Rough figures, taken from calculations and perturbed at random

At the approximate HSE06 level, one C atom in place of a host O atom with the C-on-O substitution as its nearest neighbour in monoclinic HfO2 (remark: a level of C_O–C_O may be missing) shows a E_B (neutral) of 5.04 eV.